{"compound": "Co₅B₄", "space_group": "P2₁/m", "method": "ML-DFT (r2SCAN)", "compression modulus [GPa]": 280}
{"compound": "Bi₂GeSe₄", "space_group": "R3m", "method": "ML-DFT (r2SCAN)", "rigidity modulus [GPa]": 16.0}